Machine-learning estimates (not simulated directly):

A neutral Y vacancy in Be3YN3 (space group P63/mmc) (Y-rich) was studied in ML-r2SCAN, where its formation energy equals 8.11 eV.

Na2O (space group Fm-3m) was studied in ML-r2SCAN, where its static dielectric constant equals 6.42.

The (001) surface plane of tetragonal KNaWO2F4 (space group P4/nmm, No. 129) (from the bulk band edges) was studied in ML-r2SCAN, where its ionization energy equals 7.61 eV.

Within ML-r2SCAN, Pm3Au5 (space group Cmcm) is found to have a plasma frequency of 3.33 eV.

rhombohedral Ti3AsN3 (space group R-3, No. 148) was studied in ML-r2SCAN, where its predicted band gap equals 0.00 eV.

Within ML-HSE06 on a learned potential's paths, Al migration by the vacancy mechanism in CaGaAlS4 (space group Aea2) (charge: 1, path: the easiest) is found to have a migration barrier of 1.14 eV.

monoclinic Ce5Zr3O16 (space group C2, No. 5) was studied in ML-r2SCAN, where its electron effective mass equals 40 electron masses.

Within ML-HSE06, tetragonal Ca12ZnNi4Ag3 (space group P4mm, No. 99) is found to have a predicted band gap of 0.00 eV.

Within ML-r2SCAN, tetragonal In10As3P2Pd24Pt16 (space group I-4m2, No. 119) is found to have a formation energy of -0.47 eV per atom.

I4/mmm Gd2BiO2(101) on Fm-3m LiBr(100) was studied in ML-r2SCAN+rVV10 with HSE06 band edges (remark: this method failed a lab check; 4f levels left out), where its electron barrier equals 2.33 eV.

MnRuO4 (space group P4/m) was studied in ML-r2SCAN, where its formation energy equals -1.47 eV per atom.

A neutral vacant O site in rhombohedral GaCoO2 (space group R-3m, No. 166) (oxygen-rich environment) was studied in ML-r2SCAN, where its formation energy equals 4.36 eV.

Within ML-r2SCAN+rVV10, TiSi-ended Ti5Si3(0001) covered by Bi(0001) (remark: this method failed a lab check) is found to have a work of separation of 1.28 J/m².

Within ML-r2SCAN, tetragonal dizirconium silicide (space group I4/mcm, No. 140) is found to have a mean linear thermal expansion at 300 K of 7.0 ppm/K.

HfTi2Pd (space group P4mm) was studied in ML-r2SCAN, where its plasma frequency equals 3.69 eV.

Within ML-r2SCAN+D4, orthorhombic Y15Si8Te5Se8 (space group Pmmm, No. 47) is found to have a shear modulus of 44.4 GPa.